amorphous W94B6 oxynitride with 62% N
functional: ML-r2SCAN with HSE06's shift
remark: a learned potential made the glass; this method failed a lab check
estimated Tauc bandgap E_g: 2.77 eV

triclinic Cd14Ga3Re2Hg12Te28Se4 (space group P-1, #2)
functional: ML-HSE06
estimated energy gap: 0.40 eV

a-Ge35Sb22Se43
functional: ML-r2SCAN+D3
remark: a learned potential made the glass
ΔE_form: -0.07 eV per atom

body-centered cubic strontium, dilute V impurity
functional: ML-r²SCAN
heat of solution ΔH_sol from the pure element: 1.51 eV

huntite-type erbium aluminum borate
functional: ML-r2SCAN and r2SCAN+rVV10
low-frequency dielectric constant: 10.0

monoclinic Ce3HfSe2S6 (space group C2/c, #15)
functional: ML-r2SCAN and r2SCAN+rVV10
low-frequency dielectric constant: 32.4

triclinic BiCu2F6(001) slab (space group P-1, #2), from the bulk band edges
functional: ML-HSE06
ionisation energy: 6.44 eV

Zn16Al15SbO16N16 (space group Cm), (100) surface, from the bulk band edges
functional: ML-HSE06
ionisation energy: 5.27 eV